Estimates, from a fitted model

For each compound: ML-estimated band gap [eV]; ML-estimated bulk modulus [GPa]
Se2Sb3NO11 3.72, 46.5
Cs3Sb1.1Bi0.9Br9 2.39, 14.0
SrHgSiSe4 2.59, 38.0
K2Mo4WO16 2.86, 49.9
Lu25TiO39 (lutetium titanium oxide) 5.37, 158
Er4Si5NiO17 5.10, 162
Cu0.07Ag0.93InTe2 (copper silver indium telluride) 0.97, 35.5
Cs2KYBr6 (cesium potassium yttrium bromide) 5.38, 14.1
Ga2Cd0.5Zn0.5S4 (gallium cadmium zinc sulfide) 3.43, 50.0
Cu5S4Cl2O12 3.65, 37.7
BaLaAgS3 (barium lanthanum silver sulfide) 2.67, 51
CaZn3Cu2Te2S4 1.29, 60
Mn1.2P2Pd0.8S6 1.90, 30.5
GeS0.18Se0.82 1.24, 37.3
NiP0.25Sb0.75S3 1.18, 35.0
La0.94Sm0.06S1.95 (lanthanum samarium sulfide) 2.17, 73